Estimates for ideal, clean interfaces

Compound  Theory  Remark  Result
film of Cu3Au-type VIr3(100) on α-Ga(001)  ML-estimated r²SCAN+rVV10  -  interface separation energy 4.28 J m-2
Cd(0001) on top of YF3(001) (β-YF3 type)  ML-estimated r²SCAN+rVV10  this method failed a lab check: a work of adhesion's change between two substrates  work of interfacial separation per unit area 0.37 J m-2
film of cubic ThN(111) on L12 Ni3Si(111)  ML-estimated r²SCAN+rVV10  -  interface separation energy 3.98 J m-2
Fm-3m ThN(111) on Fm-3m Na2Se(110)  ML-estimated r²SCAN+rVV10  this method failed a lab check: work of separation  interface separation energy 0.86 J m-2
film of cubic KMgF3(100) on tetragonal BiOCl(001)  ML-estimated r²SCAN+rVV10  -  interface separation energy 0.39 J m-2
film of tetragonal MnIr(112) on cubic Ba3SnO(110)  ML-estimated r²SCAN+rVV10  -  interface separation energy 1.63 J m-2
film of tetragonal AgIn5Se8(001) on orthorhombic SrHfO3(101)  ML-estimated r²SCAN+rVV10  -  interface separation energy 0.69 J m-2
film of rhombohedral perovskite LaCuO3(01-12) on L21 Co2MnGe(100)  ML-estimated r²SCAN+rVV10  -  interface separation energy 5.11 J m-2
film of rhombohedral Bi(01-12) on tetragonal CuAl2(101)  ML-estimated r²SCAN+rVV10  -  interface separation energy 1.29 J m-2
I4/mcm W5Si3(100) on Pnma BaCl2(100)  ML-estimated r²SCAN+rVV10  this method failed a lab check: work of separation  interface separation energy 0.78 J m-2
Sr(001) on top of V-terminated VB2(0001) (aluminium diboride type)  ML-estimated r²SCAN+rVV10  this method has passed no lab check, and failed one on pairs that react  work of interfacial separation per unit area 1.61 J m-2
Pm-3m PrMg(110) on F-43m ThNiSn(100)  ML-estimated r²SCAN+rVV10  this method failed a lab check: work of separation  interface separation energy 1.9 J m-2
film of cubic LaPb3(100) on trirutile-type MgTa2O6(101)  ML-estimated r²SCAN+rVV10  this method failed a lab check: work of separation  interface separation energy 1.06 J m-2
P-6m2 LiPd(10-11) on Fm-3m Al(111)  ML-estimated r²SCAN+rVV10  -  interface separation energy 2.87 J m-2
film of tetragonal CrO2(100) on tetragonal BaTiO3(100)  ML-estimated r²SCAN+rVV10  this method failed a lab check: work of separation  interface separation energy 1.74 J m-2
P42/mnm SnO2(100) on F-43m ThNiSn(110)  ML-estimated r²SCAN+rVV10  -  interface separation energy 2.73 J m-2
film of tetragonal Sr2Nb5O9(001) on orthorhombic YSi(001)  ML-estimated r²SCAN+rVV10  -  interface separation energy 1.46 J m-2
film of tetragonal Ta4N5(100) on orthorhombic LaAsTe(101)  ML-estimated r²SCAN+rVV10  this method failed a lab check: work of separation  interface separation energy 1.44 J m-2
film of trigonal AgScSe2(10-12) on layered hexagonal MgMoN2(0001)  ML-estimated r²SCAN+rVV10  -  interface separation energy 1.42 J m-2
Mg(0001) on top of TiN(110) (rock salt type)  ML-estimated r²SCAN+rVV10  this method has passed no lab check, and failed one on pairs that react  work of interfacial separation per unit area 2.15 J m-2
Cmce CoGe2(201) on P63/mmc Ti3AlC2(0001)  ML-estimated r²SCAN+rVV10  -  interface separation energy 4.46 J m-2
film of tetragonal AgLaOS(001) on zircon-type ZrSiO4(110)  ML-estimated r²SCAN+rVV10  -  interface separation energy 0.57 J m-2
film of cubic Laves phase ZrW2(111) on anti-ThCr2Si2-type Gd2BiO2(001)  ML-estimated r²SCAN+rVV10  -  interface separation energy 3.29 J m-2
Fd-3m Bi2Ru2O7(111) on P42/mnm MoO2(100)  ML-estimated r²SCAN+rVV10  -  interface separation energy 1.05 J m-2
film of tetragonal KInTe2(100) on tetragonal Ba4As2O(110)  ML-estimated r²SCAN+rVV10  -  interface separation energy 0.4 J m-2
film of tetragonal MoSi2(110) on hexagonal Li3As(10-10)  ML-estimated r²SCAN+rVV10  this method failed a lab check: work of separation  interface separation energy 1.34 J m-2
Cr(110) on top of TiO2-terminated SrTiO3(001) (cubic perovskite type)  ML-estimated r²SCAN+rVV10  this method failed a lab check: a work of adhesion's change between two substrates  work of interfacial separation per unit area 2.2 J m-2
P-6m2 WC(11-20) on Fd-3m Mg2GeO4(111)  ML-estimated r²SCAN+rVV10  this method failed a lab check: work of separation  interface separation energy 2.77 J m-2
film of cubic Laves phase NdPt2(110) on tetragonal BaWO4(001)  ML-estimated r²SCAN+rVV10  this method failed a lab check: work of separation  interface separation energy 1.02 J m-2
film of CuAu-type NbIr(101) on rhombohedral SbI3(01-12)  ML-estimated r²SCAN+rVV10  this method failed a lab check: work of separation  interface separation energy 1.73 J m-2
R32 Ni3Se2(10-11) on Fd-3m ZnGa2O4(100)  ML-estimated r²SCAN+rVV10  this method failed a lab check: work of separation  interface separation energy 1.24 J m-2
film of tetragonal PrOCl(001) on orthorhombic BaNb2O6(021)  ML-estimated r²SCAN+rVV10  -  interface separation energy 0.45 J m-2